ML estimates for materials that may not exist.

Within ML-r2SCAN, the amorphous Al$_{2}$O$_{3}$/crystalline MoTiN$_{2}$ interface, with 7 interfacial O atoms per nm² (remark: a learned potential made the glass) is found to have a work of separation with slabs frozen at the interface geometry of 3.3 J m-2.
Ca3ZrAl3F19 (Cm) was studied in ML-HSE06, where its estimated band gap E$_{g}$ equals 8.6 eV.
Within ML-r2SCAN+rVV10, P-3m1 BaMg2As2(0001) on Cmce BaB2Se6(001) (remark: this method failed a lab check) is found to have a W$_{sep}$ of 0.4 J m-2.
amorphous Ir72La28 oxide was studied in ML-r2SCAN (remark: a learned potential made the glass), where its estimated E$_{gap}$ (incl. tail states) equals 2.6 eV.
the amorphous Al$_{2}$O$_{3}$/crystalline Pt$_{3}$W interface, with 2 interfacial O atoms per nm² was studied in ML-r2SCAN (remark: a learned potential made the glass; this method failed a lab check), where its metal gate effective work function equals 5.3 eV.
Within ML-HSE06, Mg$_{5}$PtV$_{12}$O$_{36}$ (P-1, no. 2) is found to have an electronic contribution to the dielectric constant of 4.6.
Within ML-r2SCAN+rVV10, Ba2CaSe3 (P-3m1) (remark: without LO-TO splitting) is found to have a highest Γ-point phonon frequency of 212 cm-1.
Within ML-r2SCAN with HSE06's shift, silicon zirconium oxynitride glass (Si$_{0.5}$Zr$_{0.5}$O$_{1.063}$N$_{0.624}$) (remark: a learned potential made the glass; this method failed a lab check) is found to have an estimated Tauc gap of 3.7 eV.
Within ML-r2SCAN and r2SCAN+rVV10, C9H19AlN2 (Pmmn) is found to have a static relative permittivity of 3.6.
Within ML-r2SCAN, chromium dissolved at low concentration in Pd (P6$_{3}$/mmc, no. 194) is found to have an E$_{sol}$ relative to the pure solute element of -0.6 eV.
ordered Mg$_{0.5}$Cd$_{0.5}$S (I-42d, no. 122) was studied in ML-r2SCAN, where its static relative permittivity equals 7.
Zr2AlCoRu2 (P63/mmc) was studied in ML-r2SCAN, where its enthalpy of formation equals -0.5 eV per atom.